Machine-learning estimates, not calculations

Calculations on CoSn (0001) on hexagonal MoTe2 (0001) with ML-r²SCAN+rVV10 (remark: this method failed a lab check: work of separation) yield a work of interfacial separation of 1.19 J/m².